rhombohedral SiPo (R3m) by ML-r2SCAN+rVV10 => E_form 0.3 eV atom⁻¹
Ga2AsSb (110) contacted by Ho by ML-r2SCAN meta-GGA => interfacial energy -3.1 J/m²
monoclinic Sc16Ni4KGe4S16 (P2/m) by ML-r2SCAN+rVV10 => bulk modulus B0 58 GPa
CaZnIrO5 (C2/c), temperature: 300 by ML-r2SCAN meta-GGA => r2SCAN-BTE orientationally averaged lattice thermal conductivity at 300 K in the isotopically pure limit 3 W/(m K)
orthorhombic Re4HfDy26 (010) surface (Imm2) by ML-r2SCAN meta-GGA => surface energy σ 1.1 J/m²
Ge0.26Se0.23S0.51 glass by ML-r2SCAN with HSE06's shift (remark: a learned potential made the glass; this method failed a lab check) => predicted band gap energy by the Tauc method 2.1 eV
monoclinic W4OsTcCo2V2 (C2) by ML-r2SCAN meta-GGA => bulk modulus B0 294 GPa
orthorhombic AgCaAsO4 (Cmcm) by ML-r2SCAN meta-GGA => optical permittivity ε_opt 3.5
monoclinic PdCu39Al3MnLa3 (C2) by ML-r2SCAN meta-GGA => plasma energy ħω_p 3.0 eV
cubic Ir3NbPa2Ba6O18 (Fm-3m) by ML-r2SCAN and HSE06 => ε(0) 21
HfWO5 (C2/c) by ML-r2SCAN meta-GGA => ε∞ (r2SCAN) 3.8
amorphous Hf53Ga47 oxide by ML-r2SCAN meta-GGA (remark: a learned potential made the glass) => low-frequency dielectric constant 15
largely disordered AlBa gate electrode on a-ZrO2 by ML-r2SCAN meta-GGA (remark: a learned potential made the glass) => unrelaxed work of separation 2.6 J/m²
orthorhombic Pt2SrO6 (Cmcm) by ML-G0W0 with spin-orbit coupling => predicted E_gap 0.4 eV
orthorhombic zinc phosphate (Cmce) by ML-r2SCAN, quasi-harmonic to first order => direction-averaged linear expansion coefficient αL(300 K) computed with the r2SCAN functional 8 ppm/K
Cd(0001) on PbF2(110) (fluorite structure) by ML-r2SCAN+rVV10 (remark: this method failed a lab check) => work of interfacial separation per unit area 0.4 J/m²
orthorhombic Sc2LaGdO6 (010) surface (Pmc2_1) by ML-r2SCAN meta-GGA => DFT-r2SCAN NH3 adsorption energy -1.2 eV
Ag2Si (Fm-3m) by ML-r2SCAN meta-GGA => predicted E_gap 0.0 eV
monoclinic TlCsKF5 (C2/c) by ML-r2SCAN meta-GGA => electron band mass 0.9 m_e
PbMgO3 (Pnma) by ML-HSE06 hybrid DFT => predicted E_gap 1.9 eV
film of Ni3Si (110) on SiC (110) (F-43m) by ML-r2SCAN+rVV10 (remark: this method failed a lab check) => interface separation energy 3.9 J/m²
trigonal W2SeO3 (P3m1), neutral missing W atom, W-rich by ML-r2SCAN+rVV10 => E_form 4.5 eV
Si0.75Ge0.21875Sn0.03125–Ge heterointerface, coherently strained to (001)-oriented Si0.75Ge0.25 by ML-HSE06 + spin-orbit coupling (remark: this method failed a lab check) => valence band discontinuity ΔEv (positive if higher in Si0.75Ge0.21875Sn0.03125) -0.7 eV
β-(Al0.25Ga0.75)2O3–β-Al0.5In0.5GaO3 heterointerface, coherently strained to (010)-oriented β-Al0.25Ga1.75O3 by an ML model of a dielectric-dependent hybrid + spin-orbit coupling (remark: this method failed a lab check) => valence band discontinuity ΔEv (positive if higher in β-Al0.5Ga1.5O3) -0.2 eV
ScInSe3 (Cmc21), In vacancy, in the growth that favours it most by ML-r2SCAN+rVV10 with HSE06 band edges (remark: further charges may be stable) => formation energy for EF in the middle of the band gap 1.4 eV
Zn3As2Se6 (I-43m), Ir on Zn's site by an ML model of the study of a defect (r2SCAN+rVV10, against HSE06's band edges, with one trapped carrier's self-interaction removed) (remark: further charges may be stable) => ΔHf of the defect at EF = E_VBM + Eg/2 in its most favorable growth limit 1.9 eV
orthorhombic manganese monosilicide (Pnma) by ML-r2SCAN meta-GGA => direction-averaged coefficient of linear thermal expansion (CLTE) at 300 K 10 ppm/K
LaGd3O4Br4 (Amm2), (100) surface, from the bulk band edges by ML-r2SCAN+rVV10 => ionization potential (IP) 7.3 eV
AuCu4 (P42/m), (001) surface by ML-r2SCAN meta-GGA => surface energy σ 1.5 J/m²
tetragonal Rh2NbTi (I4/mmm) by ML-r2SCAN meta-GGA => plasma energy ħω_p 5.1 eV
Zr4NiMg (I422) by ML-r2SCAN meta-GGA => plasma energy ħω_p 2.6 eV
Cu4P3CS4 (Pnma), S and P on each other's sites, charge: 0 by ML-r2SCAN meta-GGA => close anti-site pair energy 2.4 eV